Rough figures, taken from calculations and perturbed at random.

As for monolayer PtS2 stacked on monolayer WSeTe, the CBO (PtS2 relative to WSeTe) with approximate r2SCAN+rVV10 with HSE06 band edges comes out at -1.10 eV.
Q: What is the approximate r2SCAN+rVV10 with HSE06 band edges CBO (MoTeSe relative to PbI2) for monolayer MoTeSe stacked on monolayer PbI2? A: 0.09 eV.
Turning to LaOCl on HgI2, the approximate r2SCAN+rVV10 with HSE06 band edges CBO (LaOCl relative to HgI2) amounts to about 1.51 eV.
Approximate r2SCAN+rVV10 with HSE06 band edges puts the CBO (MgI2 relative to InSe) for monolayer MgI2 stacked on monolayer InSe at about 1.36 eV.
In the approximate r2SCAN+rVV10 with HSE06 band edges description of PbI2 on BiClTe, the CBO (PbI2 relative to BiClTe) is about 0.49 eV.
Modelling monolayer PtO2 stacked on monolayer GeBi2Te4 with approximate r2SCAN+rVV10 with HSE06 band edges, one finds that the CBO (PtO2 relative to GeBi2Te4) is 0.28 eV.
For monolayer ZrSeS stacked on monolayer GeSe (remark: unreliable, as it has next to no gap), the CBO (ZrSeS relative to GeSe) at the approximate r2SCAN+rVV10 with HSE06 band edges level of theory is about -1.38 eV.
The value we adopt for the approximate r2SCAN+rVV10 with HSE06 band edges CBO (SiH relative to ZrS3) of SiH on ZrS3 is about 2.25 eV.
With the approximate r2SCAN+rVV10 with HSE06 band edges functional, the CBO (Bi2Te2S relative to In2Se3-tet) for monolayer Bi2Te2S stacked on monolayer In2Se3-tet works out to about -0.72 eV.
The entry for monolayer SnSe2 stacked on monolayer HfNBr records the approximate r2SCAN+rVV10 with HSE06 band edges CBO (SnSe2 relative to HfNBr) as -1.2 eV.
Here the CBO (CH relative to ZrNCl) for monolayer CH stacked on monolayer ZrNCl (remark: unreliable, as it has next to no gap) is given by approximate r2SCAN+rVV10 with HSE06 band edges as about 3.18 eV.
Note on HfSSe on PtTeS: CBO (HfSSe relative to PtTeS) with approximate r2SCAN+rVV10 with HSE06 band edges is about 0.9 eV.
For monolayer LaOCl stacked on monolayer HfSeS, approximate r2SCAN+rVV10 with HSE06 band edges gives the CBO (LaOCl relative to HfSeS) as 2.29 eV.
For reference, the approximate r2SCAN+rVV10 with HSE06 band edges CBO (GaS relative to PbFI) for monolayer GaS stacked on monolayer PbFI is 0.64 eV.
System: monolayer Mo0.75W0.25Se2 stacked on monolayer HfSe2; functional: approximate r2SCAN+rVV10 with HSE06 band edges; CBO (Mo0.75W0.25Se2 relative to HfSe2): about 1.2 eV.
Result for monolayer PbFI stacked on monolayer Bi2Te2Se, approximate r2SCAN+rVV10 with HSE06 band edges level, CBO (PbFI relative to Bi2Te2Se): about 0.85 eV.
